These calculated values have been blurred a little, so none is exact

crystal & space group & system & functional & remark & result \\
\hline
SiC & - & 0 state of Co in interstitial configuration, 4H, unpaired electrons: 1 & approximate HSE06 & - & migration barrier (within the (0 0 1) plane) 1.51 eV \\
ZnS & - & Ni in interstitial configuration carrying total charge 0, zinc-blende & approximate r2SCAN & - & migration barrier (in all three dimensions) 0.94 eV \\
polar orthorhombic HfO2 & - & N on O's site next to N on O's site & approximate HSE06 & - & transition level above valence band (+2/+1) 2.43 eV \\
bixbyite In2O3 & Ia-3 & In monovacancy paired with N substituting for O at nearest-neighbour distance & approximate HSE06 & - & binding energy associated with N_O(+4) + v_In(0) → N_O–v_In(+4) 4.88 eV \\
silicon & - & first-neighbour pair formed by the S-on-Si substitution and an extra O atom between lattice sites & approximate HSE06 & - & fixed-charge binding energy for S_Si(+2) + O_i(0) → S_Si–O_i(+2) 0.4 eV \\
cubic Y2O3 & - & Ge at an Y site paired with Hf replacing an Y atom & approximate HSE06 & - & thermodynamic charge transition level (-1/-2) from the valence band 5.25 eV \\
α-Al2O3 & - & one Ti atom in place of a host Al atom and Y substituting for Al on neighbouring sites & approximate HSE06 & - & energy of the 0/-1 transition above the valence band top 6.03 eV \\
monoclinic ZrO2 & - & N_O-Si_Zr pair & approximate HSE06 & the host may rearrange around N_O–Si_Zr(+7); N_O–Si_Zr(+7) may not be converged; N_O–Si_Zr(+5) can rearrange into a lower defect; N_O–Si_Zr(+5) may not be converged & +7/+5 ionization level above the VBM 0.66 eV \\
Si2N2O & Cmc21 & diffusing Cr interstitials, q = +1, orthorhombic, unpaired electrons: 5 & approximate r2SCAN & - & migration energy (along [0 0 1]) 0.2 eV \\
zircon, ZrSiO4 & - & complex of La occupying one Zr site and one La atom in place of a host Zr atom at nearest-neighbour separation & approximate HSE06 & - & binding energy (positive if they attract) (La_Zr(-1) + La_Zr(-1) → La_Zr–La_Zr(-2)) -0.14 eV \\
crystalline InGaZnO4, with Ga and Zn ordered in rows & - & interstitial F & approximate HSE06 & F_i(+1) can rearrange into a lower defect; F_i can rearrange into a lower defect & transition level for +2/+1 relative to the VBM 0.81 eV \\
garnet Y3Al5O12 & - & Mo_i in charge state +3, unpaired electrons: 3 & approximate HSE06 & - & migration energy (in all three dimensions) 1.82 eV \\
rock-salt MgO & - & Na_Mg substitution paired with a Na_Mg substitution & approximate HSE06 & - & binding energy at E_F = the conduction band's bottom -0.22 eV \\
2H-MoS2 & - & P on S's site next to Se on S's site & approximate HSE06 & P_S–Se_S(-1) has its parts in two layers & pair binding energy for a Fermi level at mid-gap -0.14 eV \\
zinc-blende GaAs & F-43m & nearest-neighbour configuration of Zn on the Ga sublattice and substitutional B on the Ga site & approximate HSE06 & - & binding energy in the neutral charge state 0.2 eV \\
bulk 2H-WS2 & - & C on S's site next to Re on W's site & approximate HSE06 & - & transition level above valence band (0/-1) 0.59 eV \\